Output of a DFT surrogate for real and hypothetical materials (not first-principles results):

ML-r2SCAN with HSE06 band edges gives the Ta5Sb4/AlN(000-1) contact (remark: this method failed a lab check) an electron Schottky barrier of 2.61 eV.
ML-r2SCAN+U predicts that scandium tellurate [#136] has a ΔHf of -2.78 eV/atom.
ML-RPBE predicts that MoIn4(0001) surface [#166] has an Ead of N using RPBE of 0.53 eV.
ML-DFT-r2SCAN gives Mg17Ga12(110) surface [#217] a WF of 3.80 eV.
ML-r2SCAN+rVV10 predicts that RhIrO3 [#148] has a rigidity modulus of 98 GPa.
ML-DFT-r2SCAN predicts that the (Nb_Ga + Ga_Nb) defect complex in HfNb2Ga4 [#139] (charge: 0) has a formation energy of a pair of neighbouring anti-site defects of 2.58 eV.
ML-r2SCAN+rVV10 predicts that hafnium silicon oxynitride glass (Si/(Hf+Si) = 0.39, N/(N+O) = 0.41) (remark: a learned potential made the glass) has a Young's modulus of elasticity of 149 GPa.
ML-r2SCAN+rVV10 predicts that In0.36Zn0.3Al0.28Sn0.06O1.38 glass (remark: a learned potential made the glass) has an energy of formation from the elements of -2.13 eV/atom.
ML-r2SCAN+rVV10 gives Cr11In3Sn3Pd2Se12 [#123] a rigidity modulus of 28.6 GPa.
ML-HSE06 + spin-orbit coupling gives InP/In0.1875Al0.0625Ga0.75As grown on GaAs0.6875Sb0.3125(001) (remark: this method failed a lab check) a conduction band offset Ec(second layer) − Ec(first layer) of -0.08 eV.
ML-r2SCAN+D3 predicts that amorphous As5Sb38Te40Se17 (at.%) (remark: a learned potential made the glass) has a form. energy of -0.05 eV/atom.
ML-r2SCAN+rVV10 with HSE06 band edges predicts that Bi(0001) on top of orthorhombic perovskite-type SrHfO3(001) has an electron Schottky barrier of 2.53 eV.
ML-DFT-r2SCAN gives Na5NdU4O16 [I41/a] a mh* of 4.3 mₑ.
ML-DFT-HSE06 gives AgHg2InSe4 [I-42m] an electronic part of the relative permittivity (εel) of 9.1.
ML-DFT-r2SCAN gives Ti2Ta2C3O [#166] an estimated Eg of 0.00 eV.
ML-DFT-r2SCAN predicts that Rb3NaPbO4 [P21/c] has an estimated Eg of 2.20 eV.